These notes report only estimates from a machine-learned model of what the named methods would give, not calculations or measurements. Some random noise has been added.

When Pb(001) on TiO2-ended cubic perovskite-type SrTiO3(001) with 5.8e14 N atoms per square centimetre trapped beneath the film (remark: this method failed a lab check: a work of adhesion's change between two substrates) is treated with estimated r2SCAN+rVV10, the film-substrate work of separation (including relaxation, with the impurity remaining on the surface where it is more stable) is 0.7 J/m2.
Within the estimated r2SCAN+rVV10 approximation, the separation energy per unit area (after relaxation, impurity kept on the side that minimizes the energy) for Ga(010)/CoSi(001) (FeSi structure) with a sheet density of 6.3e14 Zr atoms per cm² between film and substrate (remark: this method has passed no lab check, and failed one on pairs that react) takes the value about 3.0 J/m2.
The estimated r2SCAN prediction for the separation energy per unit area (after relaxation, impurity kept on the side that minimizes the energy) of rock salt-type MgO(110) covered first with 14.3 atoms/nm² of B and then with K(110) (remark: not checked against measurements) is 1.1 J/m2.
For reference, the estimated r2SCAN+rVV10 interfacial work of separation for the Rh(001)-on-rhombohedral trifluoride-type AlF3(10-10) interface carrying 1.3e15 atoms/cm² of Cl (remark: this method failed a lab check: a work of adhesion's change between two substrates) is 0.2 J/m2.
Estimated r2SCAN | Rh(111) on Sr-ended SrHfO3(101) (orthorhombic perovskite structure) with H at an areal density of 7.5 nm^-2 between them (remark: not checked against measurements) | work of separation | 0.7 J/m2
